The ML-estimated lattice constant a of C2BiAs (P4/nmm, #129) equals 6.9 Å.
<!-- MnZn(RuS2)4 (Fd-3m, #227) ML-estimated lattice parameter: 10.92 ångströms -->
props['Mn5Zn4Ni (space group Im-3m, #229)']['ML-estimated lattice constant a'] = '4.35 Angstrom'